Compound	Space group	Method	Work function [eV]
tetragonal Cu2RhSc (101) surface	P4/mmm	ML-r2SCAN meta-GGA	3.91